ML-r2SCAN+rVV10 gives anti-ThCr2Si2-type La2BiO2(103) on top of tetragonal SmSF(001) (remark: this method failed a lab check) an interface separation energy of 1.04 J/m².
ML-r2SCAN+rVV10 predicts that BiIrNa in I4/mmm, no. 139 has a shear modulus of elasticity of 22.2 GPa.
ML-DFT-r2SCAN gives the Ru2Si/AlSb(001) interface an interface energy E_int of 0.78 J/m².
ML-r2SCAN+rVV10 predicts that AsTe3Ti3 in P6_3/m, no. 176 has an enthalpy of formation of -0.92 eV atom⁻¹.
ML-DFT-r2SCAN gives Sn-doped Pd at 650 K a GB segregation free energy of -0.24 eV.
ML-DFT-r2SCAN gives La2Ni3Mo4 in P-3m1 a compression modulus of 127 GPa.
ML-DFT-r2SCAN predicts that Zr5Si3 on Ga2AsP(110) has an interface energy E_int of 0.25 J/m².
ML-DFT-r2SCAN predicts that the Cd/AlSb(001) interface has an interface energy E_int of 0.48 J/m².
ML-r2SCAN with HSE06 band edges predicts that the point defect La_{Ca} in ordered Ba0.75Ca0.25O in Pnn2, no. 34 (remark: further charges may be stable) has a (0/1+) charge transition level above the VBM of 3.54 eV.
ML-DFT-r2SCAN predicts that a CoIrSc2(20-1) slab in P2_1/m, no. 11 has an E_vac − E_F of 3.59 eV.
ML-HSE06 + SOC gives an AlSb/In0.25Al0.1875Ga0.5625As0.25Sb0.75 heterostructure, pseudomorphic on InP(001) (remark: this method failed a lab check) a valence-band offset (AlSb minus In0.25Al0.1875Ga0.5625As0.25Sb0.75) of -0.24 eV.
ML-DFT-r2SCAN gives amorphous Si66Al34 oxynitride with 28% N (remark: a learned potential made the glass) a formation energy of -2.37 eV atom⁻¹.
ML-DFT-r2SCAN predicts that the (100) surface of Ca6In24Ni3S in P4/mmm has a surface energy γ of 0.66 J/m².
ML-DFT-r2SCAN predicts that Al2CdPdSr2 in Pmmm, no. 47 has an estimated band gap of 0.00 eV.
ML-r2SCAN+U gives Mn3Sb5O9I3 in P-1 an average electron effective mass of 1.47 mₑ.
ML-DFT-r2SCAN predicts that a Sr6VY2(100) slab in C222, no. 21 has an E_vac − E_F of 2.61 eV.
ML-DFT-r2SCAN predicts that Ac2O2Se2Zn in P-4m2, no. 115 (remark: without LO-TO splitting) has a highest-frequency Γ mode without LO–TO splitting of 444 cm-1.
ML-DFT-r2SCAN predicts that a MgNZr3(120) slab in Pmn2_1, no. 31 has a surface energy γ of 1.66 J/m².
ML-r2SCAN+rVV10 with HSE06 band edges gives the SnO(001)/Al(111) interface an n-SBH of -0.28 eV.
ML-r2SCAN with hybrid band edges predicts that Sr2Ta2O7 on top of InGaAs2 (remark: a learned potential made the glass; this method failed a lab check) has a conduction-band offset (Sr2Ta2O7 minus InGaAs2) of 2.73 eV.
ML-r2SCAN+rVV10 with HSE06 band edges predicts that I41/amd YSi2(001) on R-3m Sb2Te3(0001) (remark: this method failed a lab check) has an n-SBH of -0.15 eV.
ML-DFT-r2SCAN gives AgGe in Pnma, no. 62 an electron-phonon resistivity at 300 K of 19.7 μΩ-cm.
ML-r2SCAN with HSE06 band edges gives the point defect O_{i} in NbO5V in P4/n, no. 85 (remark: further charges may be stable) a (0/1+) charge transition level above the VBM of 1.83 eV.
ML-r2SCAN+rVV10 gives Mg6N3Sb2Y in Pm-3m, no. 221 (temperature: 300) an isotope-pure κ_ph at T = 300 K, averaged over directions (BTE, r2SCAN) of 5.6 W/m-K.